Estimates for ideal, clean interfaces

TbHg(111) on a LaB6(111) substrate
functional: surrogate r2SCAN+rVV10
interface separation energy: 2.16 J m⁻²

Im-3m Fe(110) on P3121 BiPO4(0001)
functional: surrogate r2SCAN+rVV10
remark: this method failed a lab check: work of separation
interface separation energy: 1.27 J m⁻²

Cmcm SrSn(111) on P-6m2 MoP(10-11)
functional: surrogate r2SCAN+rVV10
interface separation energy: 1.92 J m⁻²

Ta2Ni(211) on a Rh2P(111) substrate
functional: surrogate r2SCAN+rVV10
interface separation energy: 4.61 J m⁻²

Pmmn TaNi3(100) on Pnma Ni3B(001)
functional: surrogate r2SCAN+rVV10
interface separation energy: 5.17 J m⁻²

P-3m1 SiTe2(0001) on Pmmn Cu3Sn(001)
functional: surrogate r2SCAN+rVV10
interface separation energy: 0.84 J m⁻²

Pnma FeB(210) on P4/nmm PaAs2(001)
functional: surrogate r2SCAN+rVV10
interface separation energy: 2.12 J m⁻²

Fe(110) on Ti-ended Ti2AlC(0001) (211 MAX structure)
functional: surrogate r2SCAN+rVV10
remark: this method has passed no lab check, and failed one on pairs that react
work of interfacial separation per unit area: 4.76 J m⁻²